Estimates, from a fitted model

Columns: ML-estimated volume per atom [Å³/atom]; ML-estimated ΔH_f [eV/atom]
Ag3BGe2O7 is 12.63 -1.4
S3N1.98I0.02O is 18.75 0.15
KRb4H4IN2O3 is 20.6 -1.1
MoH8C6N3O5 is 10.51 -0.48
K2Cd5As4 is 26.3 -0.37
NaFeP is 16.54 -0.54
Ho2H4S3O12 is 11.63 -2.0
Au2In2Pd is 19.16 -0.37
Eu0.75Sr0.25TmCuSe3 is 23.7 -1.7
LaFe4Cu3S12 is 17.55 -0.72
CsAlP2AsHO9 is 14.07 -2.4
SmH5C4N2O3 is 10.55 -0.9
CaAlGeH is 18.08 -0.50
SmCo2N2 is 11.63 -0.76
NaGa2AgSe4 (P2_1/c, monoclinic) is 25.2 -0.75
H6PtC6S2Cl2O is 13.83 -0.17
Al3Se4 is 24.7 -1.1
Zn2CrF6 (P4_2/mnm, tetragonal) is 12.07 -2.7
Rb5Zr2F13 is 18.01 -3.6
BBa4S4N2Cl2F4 is 21.9 -2.3
Na2Mg2TiGeO7 is 11.93 -2.7
Sr2CoSn2Cu2S2 is 20.8 -0.8
NiH14O6N6Cl2 is 9.57 -0.52
YbIrAs4 (Pmma, orthorhombic) is 19.21 -0.71